Machine-learning estimates, not calculations

crystal; symmetry; system; method; remark; result
hafnon, HfSiO4; -; substitutional Mg on the Hf site and Mg on the Si sublattice on neighbouring sites; estimated HSE06; shallow levels aren't counted; ε(-2/-3) measured down from the conduction band edge 4.82 eV
monoclinic ZrO2; -; S on O's site next to Se on O's site; ML-HSE06; shallow levels aren't counted; +2/0 level relative to the VBM 2.28 eV
B4 ZnO; -; Ca replacing a Zn atom next to a Sr atom occupying a Zn site; ML-predicted HSE06; -; binding energy of the pair in charge state 0 -0.09 eV
monoclinic HfO2; -; Ti on Hf's site next to interstitial Mn; ML-HSE06; shallow levels aren't counted; 0/-1 level relative to the VBM 3.81 eV
α-quartz SiO2; -; nearest-neighbour pair of Ge at a site normally held by Si and the Cr interstitial; ML-predicted HSE06; shallow levels aren't counted; location of ε(+2/+1) above the valence band edge 2.21 eV
zinc-blende InP; -; nearest-neighbour pair of interstitial Fe and a single Al atom replacing In; ML-HSE06; -; neutral-state association energy 0.09 eV
wurtzite GaN; -; 1NN complex of the Ga_i defect with O on the N sublattice; ML-predicted HSE06; shallow levels aren't counted; position of the +2/+1 level above the VBM 2.5 eV
diamond; -; complex of the Mg_C substitutional defect and the Ga_C substitutional defect at nearest-neighbour separation; surrogate HSE06; -; neutral complex dissociation energy 4.69 eV
h-BN; P63/mmc; Ge substituting for B beside As replacing a N atom; estimated HSE06; shallow levels aren't counted; 0/-1 level relative to the VBM 3.6 eV
zinc-blende GaAs; -; 1NN complex of Ge substituting for Ga with substitutional Al on the Ga site; surrogate HSE06; -; energy gain upon Al_Ga(0) + Ge_Ga(+1) → Al_Ga–Ge_Ga(+1) -0.02 eV
GaSb-I; -; Re_Ga-Ti_Ga complex; ML-predicted HSE06; -; binding energy of the neutral pair 0.37 eV
beta-Ga2O3; -; Sc at a site normally held by Ga adjacent to one Mn atom in an interstitial position; ML-HSE06; -; binding energy (positive if they attract) (between neutral defects) 0.13 eV
hexagonal La2O3; -; nearest-neighbour configuration of an extra Co atom between lattice sites and the Y-on-La substitution; surrogate HSE06; -; binding energy (positive if they attract) (Y_La(0) + Co_i(0) → Y_La–Co_i(0)) 0.22 eV
TiN; -; K_N with a neighbouring V_N, rock-salt; ML-predicted r2SCAN; -; kinetic barrier to long-range diffusion 3.39 eV
Hf0.5Zr0.5O2 in hafnia's polar orthorhombic form, with Hf and Zr in alternate (001) planes; -; P at a Zr site paired with an extra, interstitial F atom; ML-estimated HSE06; -; charge-neutral pair binding energy 4.21 eV
CuAu-I ordered InGaAs2; P-4m2; single Re atom replacing In paired with an interstitial O atom at nearest-neighbour distance, an ordered alloy; ML-predicted HSE06; -; Fermi-level-dependent binding energy at the valence band's top 0.21 eV
tetragonal SrTiO3; -; sulfur in place of one oxygen atom next to scandium replacing a titanium atom; surrogate HSE06; -; stabilization energy of the pair in S_O(+6) + Sc_Ti(-1) + h⁺ → S_O–Sc_Ti(+6) 0.54 eV
β-Si3N4; -; Be_Si-Nb_Si pair; ML-HSE06; -; defect-pair binding energy for Be_Si(-2) + Nb_Si(0) → Be_Si–Nb_Si(-2) 0.44 eV
cubic CaF2; -; first-neighbour pair formed by the Si-on-Ca substitution and one Sn atom in place of a host Ca atom; estimated HSE06; -; binding energy of the complex formed via Si_Ca(0) + Sn_Ca(-2) → Si_Ca–Sn_Ca(-2) 1.83 eV
4H-SiC; -; extra, interstitial Fe atom beside O at a C site; estimated HSE06; -; energy released by the reaction O_C(+1) + Fe_i(+1) → O_C–Fe_i(+2) 0.64 eV
zinc-blende ZnSe; -; extra Li atom between lattice sites and an interstitial Ni atom side by side; ML-estimated HSE06; -; binding energy (positive if they attract) (Fermi level at the conduction band's bottom) 0.13 eV
litharge-type SnO; -; mobile interstitial N carrying total charge +1; ML-estimated r2SCAN; -; kinetic barrier to long-range diffusion 1.25 eV
zinc-blende BAs; -; first-neighbour pair formed by Mg on the B sublattice and Ga at a site normally held by B; ML-predicted HSE06; -; binding energy (positive if they attract) (Ga_B(0) + Mg_B(-1) + h⁺ → Ga_B–Mg_B(0)) 0.02 eV
crystalline InGaZnO4, with Ga and Zn ordered in rows; -; Fe_Ga-O_i pair; ML-estimated HSE06; shallow levels aren't counted; ε(+1/0) − E_V 0.92 eV